Machine-learning estimates, not calculations

compound & space group & system & theory & remark & result \\
\hline
monoclinic ZrO2 & P21/c & Ti on Zr's site next to interstitial Be & ML-estimated HSE & shallow levels aren't counted & (-1/-2) thermodynamic transition level above the valence band edge 5.16 eV \\
AlN (aluminum nitride) & - & germanium–tungsten defect pair (Ge_{Al}–W_{Al}) & surrogate HSE & shallow levels aren't counted & (0/-1) thermodynamic transition level above the valence band edge 4.44 eV \\
monoclinic HfO2 & P21/c & F on O's site next to Nb on Hf's site & ML-HSE & shallow levels aren't counted & (+1/0) thermodynamic transition level above the valence band edge 4.12 eV \\
hexagonal boron nitride & - & carbon–selenium defect pair (C_{N}–Se_{N}) & estimated HSE & shallow levels aren't counted & (+1/0) thermodynamic transition level above the valence band edge 1.32 eV \\
GaAs (gallium arsenide) & - & copper–sodium defect pair (Cu_{i}–Na_{i}) & estimated HSE & shallow levels aren't counted & (+2/0) thermodynamic transition level above the valence band edge 0.98 eV \\
α-alumina & R-3c & selenium–silicon defect pair (Se_{O}–Si_{Al}) & estimated HSE & shallow levels aren't counted & (+2/+1) thermodynamic transition level above the valence band edge 1.31 eV \\
GaN (gallium nitride) & - & gallium–phosphorus defect pair (Ga_{N}–P_{N}) & ML-HSE & shallow levels aren't counted & (-1/-2) thermodynamic transition level above the valence band edge 3.09 eV \\
α-quartz silica & - & carbon–iron defect pair (C_{O}–Fe_{Si}) & ML-HSE & shallow levels aren't counted & (+3/+2) thermodynamic transition level above the valence band edge 0.33 eV \\